Values estimated by a neural network for possibly hypothetical materials (not calculations).

We ran ML-r²SCAN on amorphous Si₀.₄₈La₀.₃₅Ti₀.₁₇Ox (remark: a learned potential made the glass) and found that its static relative permittivity is 13.4. When platinum zinc phosphide (PtZnP) (F-43m) is calculated with ML-r²SCAN, the unscreened plasma frequency is 6.66 eV.